Machine-learning estimates, not calculations

[ML-r2SCAN+rVV10] Th (100) on GaP (100) (remark: this method failed a lab check: work of separation): ideal work of separation = 3.29 J m⁻²
[ML-r2SCAN+rVV10] CuAu (110) on Re (101̄0): ideal work of separation = 3.63 J m⁻²
[ML-r2SCAN+rVV10] Pm-3m LuPd(100) on Pm-3m SrTl(100): ideal work of separation = 2.22 J m⁻²
[ML-r2SCAN+rVV10] CoAl (110)–rock salt-structured KBr (110) interface (remark: this method failed a lab check: a work of adhesion's change between two substrates): ideal work of separation = 0.37 J m⁻²
[ML-r2SCAN+rVV10] LiO (101̄0) on Ca₂Si (001): ideal work of separation = 1.01 J m⁻²
[ML-r2SCAN+rVV10] P63/mmc Hf(0001) on Pm-3n Mo3Ga(110): ideal work of separation = 4.56 J m⁻²
[ML-r2SCAN+rVV10] Mo₃Al₂C (100) on Tl₂PtCl₆ (100) (remark: this method failed a lab check: work of separation): ideal work of separation = 0.96 J m⁻²
[ML-r2SCAN+rVV10] NbC (100) on WC (101̄0): ideal work of separation = 2.65 J m⁻²